1. rhombohedral Rb6SCl4 in #167: ML-r2SCAN+rVV10 band gap pressure coefficient 127 meV/GPa
2. orthorhombic InHfZn6 in #38: ML-r2SCAN meta-GGA universal elastic anisotropy (A_U) 1.00
3. monoclinic In2ON in #15: ML-r2SCAN meta-GGA dip reflectivity R_dip 13.7 %
4. Ra2La2NiSi2O12 in R-3: ML-r2SCAN+U modulus of hydrostatic compression 102 GPa
5. cubic Ba2CoUO6 in #225: ML-r2SCAN+U universal elastic anisotropy (A_U) 0.179
6. monoclinic Ir3Si2 in #15: ML-r2SCAN meta-GGA absorptive part of the interband relative permittivity at 0.5 eV 48
7. tetragonal CoPtGa2 in #123: ML-r2SCAN meta-GGA absorptive part of the interband relative permittivity at 1.5 eV 11.3
8. orthorhombic Fe2Ni3Sb3 in #47: ML-r2SCAN meta-GGA stiffness matrix element C44 43.9 GPa
9. tetragonal HfNiAg2 in #123: ML-r2SCAN meta-GGA R at λ = 650 nm 55.0 %
10. tetragonal BaSb2 in #140: ML-r2SCAN meta-GGA average interband ε₂ between 800 and 2500 nm 14.5
11. Zn3Ga6Se4S8 in I-42m: ML-r2SCAN meta-GGA constant-volume specific heat (Cv, 298 K) 0.401 J/g·K
12. a-Si:H (76 at.% Si and 24 at.% H, density 1.842 g/cm³): ML-r2SCAN+rVV10 (remark: a learned potential made the glass; the potential biases the coordination) mean number of nearest neighbours 4.0